crystal	space group	method	633 nm reflectance [%]
VOMo₄	Cmmm	ML-r2SCAN	60.0
Ac₃Al₂N₄	Immm	ML-r2SCAN	23.5
NbZn₂F₁₀	R3̄m	ML-r2SCAN	5.3
ScMnLa	P6̄2m	ML-r2SCAN	57.7
Hf8NiPt2	Immm	ML-r2SCAN	56.9
BaMgGa₃	P4₂/mmc	ML-r2SCAN	54.7
MgMn₂Pd₃	Cmme	ML-r2SCAN	61.4
Ba₂Pt₆InSn	R3̄m	ML-r2SCAN	51.9
Sr₄Mg₃Ga₂	C2/m	ML-r2SCAN	62.6
Sc₂Pt₃GaSi₄	P4̄m2	ML-r2SCAN	48.5
Sr₃CuAl₃Si₂	P6̄2m	ML-r2SCAN	57.7
Bi₄As₃Se	Pm	ML-r²SCAN+rVV10	75.4
Ca9Mn2Fe13Si15	C2/m	ML-r2SCAN	48.4
Pd₃CuSi₂	P3̄1m	ML-r2SCAN	54.7
Nb2TiCu	P4/mmm	ML-r2SCAN	62.9
Cr₃NbW₄	Pmmm	ML-r2SCAN	59.5
Nd₂Ga₃Ge₄	Cmce	ML-r2SCAN	64.5
BaCa7Mg40Au8	P4/mmm	ML-r2SCAN	78.0
Ir2Sn2Ag3	P-1	ML-r2SCAN	53.5
AuMnCd₄	F4̄3m	ML-r2SCAN	66.4
Sr₂Pt₃CuZn₄	P4̄m2	ML-r2SCAN	64.3
La₂Fe₂TePt₈Rh	C2	ML-r2SCAN	58.4
Ta₂CoAu	Cmmm	ML-r2SCAN	58.2
Hf₈AgPd₃	P4/mmm	ML-r2SCAN	55.5